crystalline PdAu/a-Al2O3 interface, with 7 O/nm² at the interface by ML-r2SCAN (remark: a learned potential made the glass; this method failed a lab check) → effective work function 6.49 eV
crystalline Ru3Rh/a-Al2O3 interface by ML-r2SCAN (remark: a learned potential made the glass; this method failed a lab check) → effective work function 4.90 eV
crystalline Mg3Fe/a-HfO2 interface by ML-r2SCAN (remark: a learned potential made the glass; this method failed a lab check) → effective work function 3.36 eV
InSr/a-HfO2 interface, with 7 O/nm² at the interface by ML-r2SCAN (remark: a learned potential made the glass; this method failed a lab check) → effective work function 3.70 eV
Al3Ti/a-Al2O3 interface by ML-r2SCAN (remark: a learned potential made the glass; this method failed a lab check) → effective work function 3.70 eV
crystalline NiW on amorphous Al2O3 with 4.5 O/nm² between them by ML-r2SCAN (remark: a learned potential made the glass; this method failed a lab check) → effective work function 4.70 eV
largely disordered VZr/a-ZrO2 interface by ML-r2SCAN (remark: a learned potential made the glass; this method failed a lab check) → effective work function 3.62 eV
largely disordered AuRu/a-ZrO2 interface, with 7 O/nm² at the interface by ML-r2SCAN (remark: a learned potential made the glass; this method failed a lab check) → effective work function 5.89 eV
RuHf/a-ZrO2 interface by ML-r2SCAN (remark: a learned potential made the glass; this method failed a lab check) → effective work function 3.84 eV
Zn/a-SiO2 interface by ML-r2SCAN (remark: a learned potential made the glass; this method failed a lab check) → effective work function 4.08 eV
Zr3Cd/a-ZrO2 interface by ML-r2SCAN (remark: a learned potential made the glass; this method failed a lab check) → effective work function 3.69 eV
crystalline Mo3Hf/a-ZrO2 interface, with 4.5 O/nm² at the interface by ML-r2SCAN (remark: a learned potential made the glass; this method failed a lab check) → effective work function 3.90 eV
Mo3Ga/a-SiO2 interface by ML-r2SCAN (remark: a learned potential made the glass; this method failed a lab check) → effective work function 4.19 eV
Sb3Mo on amorphous HfO2 by ML-r2SCAN (remark: a learned potential made the glass; this method failed a lab check) → effective work function 4.63 eV
largely disordered Ni3Hf on amorphous ZrO2 by ML-r2SCAN (remark: a learned potential made the glass; this method failed a lab check) → effective work function 3.82 eV
Ca3Hf on amorphous ZrO2 by ML-r2SCAN (remark: a learned potential made the glass; this method failed a lab check) → effective work function 3.55 eV
crystalline Ru3ZrN4 on amorphous SiO2 by ML-r2SCAN (remark: a learned potential made the glass; this method failed a lab check) → effective work function 3.85 eV
largely disordered Ru3Lu/a-SiO2 interface by ML-r2SCAN (remark: a learned potential made the glass; this method failed a lab check) → effective work function 3.82 eV
largely disordered NiPb/a-ZrO2 interface, with 4.5 O/nm² at the interface by ML-r2SCAN (remark: a learned potential made the glass; this method failed a lab check) → effective work function 4.62 eV
W3Sc/a-HfSiO4 interface by ML-r2SCAN (remark: a learned potential made the glass; this method failed a lab check) → effective work function 3.84 eV
crystalline SnC on amorphous HfO2 by ML-r2SCAN (remark: a learned potential made the glass; this method failed a lab check) → effective work function 4.17 eV
Mg3Re/a-Al2O3 interface, with 2 O/nm² at the interface by ML-r2SCAN (remark: a learned potential made the glass; this method failed a lab check) → effective work function 3.34 eV
Al3Si/a-HfO2 interface by ML-r2SCAN (remark: a learned potential made the glass; this method failed a lab check) → effective work function 3.48 eV
crystalline Zr3HfN4/a-HfSiO4 interface by ML-r2SCAN (remark: a learned potential made the glass; this method failed a lab check) → effective work function 3.90 eV